Neural-network predictions for real and hypothetical materials (not simulated directly):

monoclinic HAsTeO5 (P21/c, no. 14) by ML-HSE → electronic permittivity 3.46
Nb2AlC(0001)/hexagonal BN(0001) Schottky contact by ML-r2SCAN+rVV10 with HSE06 band edges (remark: this method failed a lab check) → electron barrier 2.15 eV
orthorhombic Rb2MnIBr3 (Amm2, no. 38) by ML-r2SCAN+rVV10 → mean electron mass 0.67 m_e
Na3Li3Si2S2 (Cmcm) by ML-r²SCAN → bulk modulus 35.0 GPa
(023) orthorhombic SrCa2Ir surface (Cmcm, no. 63) by ML-r²SCAN → surface energy 0.53 J/m2
rhombohedral SrSc(BO3)2 (R-3, no. 148) by ML-r²SCAN → energy of formation -2.94 eV/atom
(130) orthorhombic HoSnGe surface (Cmcm, no. 63) by ML-r²SCAN → surface energy 0.89 J/m2
Zr6C5 (P3112) by ML-r²SCAN → plasma frequency 2.71 eV
triclinic Cu5O2(VO4)2 (P-1, no. 2) by ML-r2SCAN+U+rVV10 → shear modulus 34.3 GPa
ZrN(100)/BaSnO3(110) Schottky contact by ML-r2SCAN+rVV10 with HSE06 band edges (remark: this method failed a lab check) → electron barrier -0.61 eV
amorphous HfGeZrSiOx (Hf:Ge:Zr:Si = 44:36:11:9) by ML-r2SCAN+rVV10 (remark: a learned potential made the glass) → density 6.36 g/cm³
interface of InxGa1−xAs (x = 0.3125) with InP on GaAs(001) by ML-HSE06 + SOC (remark: this method failed a lab check) → hole barrier from the first layer into the second 0.42 eV
monoclinic GaB3C3 (Cc, no. 9) by ML-r²SCAN → shear modulus 102 GPa
orthorhombic CdGaSN (Pca21, no. 29), gallium-site silicon by ML-DD-RSH-CAM (remark: further charges may be stable) → transition level above valence band (+1/0) 2.50 eV
triclinic InZrAsO6 (P-1, no. 2) by ML-r2SCAN+rVV10 → mean electron mass 0.45 m_e
amorphous Si37Zr33Al30 oxynitride with 9% N by ML-r2SCAN+rVV10 (remark: a learned potential made the glass) → density 3.67 g/cm³
interface of GaAs1−xPx (x = 0.375) with InxGa1−xAs (x = 0.3125) on AlP(110) by ML-HSE06 + SOC (remark: this method failed a lab check) → hole barrier from the first layer into the second -0.42 eV
orthorhombic Gd3SrN7 (P212121, no. 19), temp. 300 K by ML-r2SCAN+U → isotopically pure lattice thermal conductivity 2.55 W/(m K)
(102) tetragonal Pd5AuIn4 surface (P4/mmm, no. 123) by ML-r²SCAN → work function 4.59 eV
ZnSi7 (I-42m) by ML-r²SCAN → energy of formation 0.05 eV/atom
CuAu(101) on HfO2(110) (polar orthorhombic hafnia structure) by ML-r2SCAN+rVV10 (remark: this method failed a lab check) → work of separation 1.24 J/m²
interface of LaAlxY1−xO3 (x = 0.5) with KNbO3 on KSbO3(001) by an ML model of a dielectric-dependent hybrid + SOC (remark: this method failed a lab check) → hole barrier from the first layer into the second -0.12 eV
V3SnGe2Pd3Rh2Au4 (R3m) by ML-r²SCAN → shear modulus 29.6 GPa
LiAgBi2S4 (P2/m), (001) surface by ML-r2SCAN+rVV10 → surface energy 0.45 J/m2
orthorhombic Fe2Cu4Bi3O12 (Amm2, no. 38) by ML-r²SCAN → predicted band gap 0.08 eV
Ni(100) deposited on MgO(100) by ML-r2SCAN+rVV10 (remark: this method failed a lab check) → work of separation 1.10 J/m²
Sr2YCu2O8 (I41/a) by ML-r²SCAN → predicted band gap 0.00 eV
(101) orthorhombic YTa5Ru6 surface (Immm, no. 71) by ML-r²SCAN → work function 3.63 eV
HoTe(100) deposited on CuInSe2(110) by ML-r2SCAN+rVV10 (remark: this method failed a lab check) → work of separation 0.97 J/m²
tetragonal MgHgBe2Te4 (I-42m, no. 121) by ML-r2SCAN+rVV10 → mean lattice thermal conductivity with one isotope of each element at 300 K by the Boltzmann equation in r2SCAN 3.7 W/(m K)
tetragonal Mg2CTe (I-42d, no. 122) by ML-r2SCAN+rVV10 → mean lattice thermal conductivity with one isotope of each element at 300 K by the Boltzmann equation in r2SCAN 4.6 W/(m K)
trigonal Hf2NbC3 (P-3m1, no. 164), neutral hafnium vacancy, at the Hf-rich extreme by ML-r²SCAN → defect formation energy 7.03 eV